Surrogate-model predictions

Ga2O3, As_O bound to a nearest-neighbour O vacancy in the -1 charge state, β-phase / ML-predicted r2SCAN / long-range migration barrier 3.6 eV
Al2O3, Bi interstitial in the +5 charge state, θ-phase / estimated HSE06 / hopping barrier for long-range diffusion 2.66 eV
4H-SiC [P63mc], F on Si's site next to Ge on Si's site / ML-predicted HSE06 (remark: shallow levels aren't counted) / +2/+1 level relative to the VBM 0.56 eV
wurtzite ZnO, interstitial C atom paired with an empty Zn lattice site at nearest-neighbour distance / surrogate HSE06 (remark: shallow levels aren't counted) / transition level above valence band (+1/0) 0.89 eV
Ge, diffusing Ni interstitials carrying total charge +1, diamond-cubic / ML-estimated r2SCAN / migration barrier 0.13 eV
ZB GaAs, K_i defect in the first coordination shell of K on the Ga sublattice / ML-HSE06 / binding energy with pair and constituents neutral 1.54 eV
monoclinic ZrO2, nearest-neighbor pair of a vacancy on the Zr site and B in place of one Zr atom / ML-estimated HSE06 / equilibrium binding energy at mid-gap 0.4 eV
rhombohedral LaAlO3, C_O-Ga_La complex / ML-predicted HSE06 / pair binding energy at total charge -1 1.06 eV